Surrogate-model predictions (not calculations)

Re(0001) on Ta2C(01−12) (anti-CdI2 structure)
functional: ML-r2SCAN+rVV10
remark: this method failed a lab check
work of interfacial separation per unit area: 4.31 J/m²

interface between Mg(0001) and ThO2(111) (fluorite structure)
functional: ML-r2SCAN+rVV10
remark: this method failed a lab check
work of interfacial separation per unit area: 0.64 J/m²

Cd(0001) on ThO2(110) (fluorite structure)
functional: ML-r2SCAN+rVV10
remark: this method failed a lab check
work of interfacial separation per unit area: 0.79 J/m²

interface between Cd(0001) and TiSi-ended Ti5Si3(10−11) (Mn5Si3 structure)
functional: ML-r2SCAN+rVV10
remark: this method failed a lab check
work of interfacial separation per unit area: 1.89 J/m²

interface between Ni(111) and TaB(101) (CrB structure)
functional: ML-r2SCAN+rVV10
remark: this method failed a lab check
work of interfacial separation per unit area: 4.55 J/m²

interface between RuAl(110) and PbF2(111) (fluorite structure)
functional: ML-r2SCAN+rVV10
remark: this method failed a lab check
work of interfacial separation per unit area: 0.87 J/m²

interface between Cu(111) and Si-ended Mo3Si(110) (A15 structure)
functional: ML-r2SCAN+rVV10
remark: this method failed a lab check
work of interfacial separation per unit area: 3.19 J/m²

interface between Ir(001) and Mo-ended Mo2B(001) (CuAl2 structure)
functional: ML-r2SCAN+rVV10
remark: this method failed a lab check
work of interfacial separation per unit area: 6.39 J/m²

interface between TiN(001) and MoB2(01−12) (rhombohedral MoB2 structure)
functional: ML-r2SCAN+rVV10
remark: this method failed a lab check
work of interfacial separation per unit area: 2.34 J/m²

interface between Co(0001) and LiCl(110) (rock salt structure)
functional: ML-r2SCAN+rVV10
remark: this method failed a lab check
work of interfacial separation per unit area: 0.62 J/m²

Y(0001) on MgF2(101) (rutile structure)
functional: ML-r2SCAN+rVV10
remark: this method failed a lab check
work of interfacial separation per unit area: 1.07 J/m²

Cr(110) on BeAl2O4(101) (olivine structure)
functional: ML-r2SCAN+rVV10
remark: this method failed a lab check
work of interfacial separation per unit area: 1.84 J/m²

interface between CuPd(110) and BN(110) (zinc blende structure)
functional: ML-r2SCAN+rVV10
remark: this method failed a lab check
work of interfacial separation per unit area: 1.59 J/m²

interface between Tl(0001) and Mg-ended KMgF3(001) (cubic perovskite structure)
functional: ML-r2SCAN+rVV10
remark: this method failed a lab check
work of interfacial separation per unit area: 0.34 J/m²

interface between CuPd(110) and SiC(110) (zinc blende structure)
functional: ML-r2SCAN+rVV10
remark: this method failed a lab check
work of interfacial separation per unit area: 3.21 J/m²

interface between Ru(0001) and ThO2(110) (fluorite structure)
functional: ML-r2SCAN+rVV10
remark: this method failed a lab check
work of interfacial separation per unit area: 1.21 J/m²